Compound  Space group  Method  Remark  Excess of the least direct gap over the band gap by DD-r2SCANH [eV]
V4CaSe8  F-43m  ML-DD-r2SCANH with spin-orbit coupling  -  0.072
Ra6Ca2Te4Se3S  R3m  ML-DD-r2SCANH with spin-orbit coupling  -  0.100
Sc2S2BrCl  Fm-3m  ML-DD-r2SCANH with spin-orbit coupling  -  0.006
ZrGaFeSnF12  P-1  ML-DD-r2SCANH with spin-orbit coupling  -  0.018
BaPS2F  P21  ML-DD-r2SCANH with spin-orbit coupling  -  0.044
GaAl3ZrGe3O14  C2/c  ML-DD-r2SCANH with spin-orbit coupling  -  0.016
Sr3AlAs3  Cmce  ML-DD-r2SCANH with spin-orbit coupling  -  0.012
Pb2SO5  C2/m  ML-DD-r2SCANH with spin-orbit coupling  -  0.220
Zn19Mg7Cu2S27  Imm2  ML-DD-r2SCANH with spin-orbit coupling  -  0.000
GeS  P3221  ML-DD-r2SCANH with spin-orbit coupling  -  0.201
Cd8Pr2Cs2Te11Se  P31m  ML-DD-r2SCANH with spin-orbit coupling  4f levels left out  0.009
Na2P3SeO6  Fm-3m  ML-DD-r2SCANH  -  0.021
Cs5NaNiAg3Br10  P21  ML-DD-r2SCANH with spin-orbit coupling  -  0.022
Ga2TeS4  I4/m  ML-DD-r2SCANH with spin-orbit coupling  -  0.304
SrRa3S4  Cmmm  ML-DD-r2SCANH with spin-orbit coupling  -  0.008
IrNaO3  R-3  ML-DD-r2SCANH with spin-orbit coupling  -  0.044
Pt2SeS3  Cm  ML-DD-r2SCANH with spin-orbit coupling  -  0.286
Rb2Te4O9  P-1  ML-DD-r2SCANH with spin-orbit coupling  -  0.048
CdCON2H4Cl2  P-1  ML-DD-r2SCANH  -  0.070
CuLaBaTeS2  Cmcm  ML-DD-r2SCANH with spin-orbit coupling  -  0.138
NaPr3Pb4O13  P-1  ML-DD-r2SCANH  4f levels left out  0.037
Cd6Te5Se  P31m  ML-DD-r2SCANH with spin-orbit coupling  -  0.001
CdMg4Ag3OBr11  Pm  ML-DD-r2SCANH with spin-orbit coupling  -  0.011
CdMgCu2Ag2Ge2Te8  P1  ML-DD-r2SCANH with spin-orbit coupling  -  0.010